Neither calculated nor measured, every value below is a machine-learned model's estimate of what the named method would find. Some random noise has been added.

For a system consisting of a vacancy on the O sublattice in the first coordination shell of one Sc atom in place of a host Si atom in orthorhombic Si2N2O, the ML-estimated HSE06 pairing energy (isolated neutral defects minus neutral pair, positive if bound) is about 3.15 eV.
Within ML-estimated r2SCAN, the work of separation (relaxed separated slabs minus the joined interface, per unit area, with the impurity on its preferred side) for Cr(110) deposited over Cl impurities at 1.0e15 cm⁻² on KCl(110) (rock salt structure) (remark: not checked against measurements) comes to 0.0 J/m².
Next is YF3(001) (β-YF3 structure) coated with Pb(001), with Mn at a coverage of 1.50 ML at the boundary (remark: not checked against measurements), where ML-estimated r2SCAN puts the work of adhesion (energy per area to part the interface into relaxed surfaces, leaving the impurity where the energy is lower) at 0.08 J/m2.
The relaxed separation energy per unit area for CaF2(110) (fluorite structure) covered first with 8.4 Cl atoms per square nanometre and then with TiN(001) (remark: not checked against measurements), according to ML-estimated r2SCAN, is about 0.42 J/m2.
The binding energy (drop in energy from two distant neutral defects to one neutral pair) that ML-estimated HSE06 assigns to Ni at a site normally held by Ge with the Hf interstitial as its nearest neighbour in Ge is 2.5 eV.
Modelling a dopant-vacancy complex of composition P2BV in silicon with ML-estimated HSE06, one finds that the cluster binding energy (isolated neutral vacancy and dopants minus the neutral cluster) is 4.02 eV.
For one Pd atom in place of a host Ge atom as a nearest neighbour of interstitial Cu in SiGe (F-43m), the pair stabilization energy (energy saved by combining two neutral defects into a neutral complex) at the ML-estimated HSE06 level of theory is about 1.91 eV.
Note on a vacancy with three B on neighbouring lattice sites in germanium with Na at an interstitial site attached: capture energy (drop in energy on adding one neutral interstitial to the neutral cluster) with ML-estimated HSE06 is about 2.8 eV.
Turning to Nb(110) bonded to anti-CdI2-type Ta2C(0001) with 7.8 C atoms per square nanometre in between (remark: this method has passed no lab check, and failed one on pairs that react), the ML-estimated r2SCAN+rVV10 relaxed adhesion energy (work per area to split the interface, minimized over which surface keeps the impurity) amounts to 6.2 J/m².
Q: What is the ML-estimated r2SCAN segregation energy (dopant energy at the best interface site minus that inside the semiconductor) for Li at an interstitial site at the interface of Ge(110) with an overlayer of In (body-centred tetragonal) (remark: an idealized interface)? A: about -0.3 eV.
